# Machine-learning estimates for real and hypothetical materials (not simulated directly)

[ML-r²SCAN on a learned potential's paths] monoclinic Sc₄SeSiTe₂ in P2/m, Se vacancy hopping, path: the easiest: migration barrier = 2.66 eV
[ML-r²SCAN+rVV10 on a learned potential's paths] hexagonal lanthanum niobium sulfide (LaNb₄S₈) in P6₃/mmc, Laᵢ diffusion, path: the easiest: migration barrier = 1.79 eV
[ML-r²SCAN on a learned potential's paths] hexagonal vanadium silicide (VSi₂) in P6₄22, Siᵢ diffusion, path: the easiest: migration barrier = 0.64 eV
[ML-r²SCAN on a learned potential's paths] LiI·H2O in Cmcm, Li migration by the interstitial mechanism, charge: 1, path: the easiest: migration barrier = 0.20 eV
[ML-HSE06 on a learned potential's paths] triclinic ordered Hf₀.₂₅Zr₀.₇₅O₂ in P1, O vacancy hopping, ion charge: -2, path: the easiest: migration barrier = 0.62 eV
[ML-HSE06 on a learned potential's paths] monoclinic Bi₅GaO₂₁Si₆ in C2, Bi vacancy hopping, ion charge: 3, path: the easiest: migration barrier = 2.26 eV
[ML-HSE06 on a learned potential's paths] tetragonal Ba₈Ge₇O₂₄Zr in I4mm, O vacancy hopping, ion charge: -2, path: the easiest: migration barrier = 0.79 eV
[ML-r²SCAN on a learned potential's paths] cubic intermetallic MnTi₇ in Fm3̄m, Tiᵢ diffusion, path: the easiest: migration barrier = 0.31 eV
[ML-r²SCAN+rVV10 on a learned potential's paths] Hf4Bi3Te in P-6m2, Bi migration by the interstitial mechanism, path: the easiest: migration barrier = 0.73 eV
[ML-r²SCAN on a learned potential's paths] tetragonal intermetallic MgIn₂ in I4₁/amd, Inᵢ diffusion, path: the easiest: migration barrier = 0.05 eV
[ML-r²SCAN on a learned potential's paths] cubic intermetallic ScZn₂In in Fm3̄m, Znᵢ diffusion, path: the easiest: migration barrier = 0.05 eV
[ML-r²SCAN on a learned potential's paths] Zr4CoCu3 in Pmm2, Cu migration by the interstitial mechanism, path: the easiest: migration barrier = 0.40 eV
[ML-r²SCAN+U on a learned potential's paths] monoclinic strontium indium oxide (SrInO₃) in P2₁/c, Oᵢ diffusion, ion charge: -2, path: the easiest: migration barrier = 0.94 eV
[ML-r²SCAN on a learned potential's paths] orthorhombic S₃SeSnSr₃ in Pmn2₁, Snᵢ diffusion, ion charge: 1, path: the easiest: migration barrier = 0.45 eV
[ML-r²SCAN on a learned potential's paths] orthorhombic barium bismuth nitride (Ba₇Bi₃N₂) in Cmmm, N vacancy hopping, path: the easiest: migration barrier = 1.52 eV
[ML-r²SCAN on a learned potential's paths] Hf3Ge in Pm-3n, Hf migration by the vacancy mechanism, path: the easiest: migration barrier = 0.58 eV
[ML-HSE06 on a learned potential's paths] tetragonal ordered Ca₀.₈₇₅Sr₀.₁₂₅TiO₃ in I4mm, Ca vacancy hopping, ion charge: 2, path: the easiest: migration barrier = 2.61 eV
[ML-HSE06 on a learned potential's paths] BaCuSi4O10 in P4/ncc, Ba migration by the vacancy mechanism, charge: 2, path: the easiest: migration barrier = 2.31 eV
[ML-r²SCAN on a learned potential's paths] TiRu7O16 in Immm, O migration by the vacancy mechanism, charge: -2, path: the easiest: migration barrier = 1.40 eV
[ML-HSE06 on a learned potential's paths] monoclinic thallium mercury chloride (TlHg₅Cl₁₁) in C2/m, Tl vacancy hopping, ion charge: 1, path: the easiest: migration barrier = 1.52 eV
[ML-r²SCAN on a learned potential's paths] rhombohedral barium ruthenium oxide (BaRuO₃) in R3̄m, O vacancy hopping, path: the easiest: migration barrier = 1.59 eV
[ML-r²SCAN on a learned potential's paths] cubic ordered CaSe₀.₂₅S₀.₇₅ in P4̄3m, Caᵢ diffusion, ion charge: 2, path: the easiest: migration barrier = 0.85 eV
[ML-r²SCAN+rVV10 on a learned potential's paths] orthorhombic BaMgPSbSr in Cmc2₁, P vacancy hopping, ion charge: -3, path: the easiest: migration barrier = 1.72 eV
[ML-r²SCAN+rVV10 on a learned potential's paths] cubic cesium ytterbium chloride (CsYbCl₃) in Pm3̄m, Clᵢ diffusion, ion charge: -1, path: the easiest: migration barrier = 0.45 eV
[ML-r²SCAN on a learned potential's paths] cubic intermetallic Ta₃Mo in Fm3̄m, Taᵢ diffusion, path: the easiest: migration barrier = 0.20 eV
[ML-r²SCAN on a learned potential's paths] orthorhombic lanthanum cobalt boride (LaCo₃B) in Imma, Laᵢ diffusion, path: the easiest: migration barrier = 0.75 eV
[ML-r²SCAN+U on a learned potential's paths] rhombohedral copper chromium oxide (CuCrO₂) in R3̄m, O vacancy hopping, path: the easiest: migration barrier = 2.48 eV
[ML-r²SCAN on a learned potential's paths] Ti in Im-3m, Ti migration by the vacancy mechanism, path: the easiest: migration barrier = 0.32 eV
[ML-r²SCAN on a learned potential's paths] orthorhombic hafnium aluminum silicide (Hf₂AlSi) in Fddd, Al vacancy hopping, path: the easiest: migration barrier = 0.90 eV
[ML-r²SCAN on a learned potential's paths] monoclinic O₃SiSr in P2₁/c, Sr vacancy hopping, ion charge: 2, path: the easiest: migration barrier = 1.53 eV
[ML-r²SCAN+rVV10 on a learned potential's paths] rhombohedral Bi₂STe₂ in R3̄m, Bi vacancy hopping, ion charge: 3, path: the easiest: migration barrier = 1.37 eV
[ML-r²SCAN+rVV10 on a learned potential's paths] rhombohedral mercury aluminum selenide (Hg₃Al₂Se₆) in R3, Se vacancy hopping, ion charge: -2, path: the easiest: migration barrier = 0.91 eV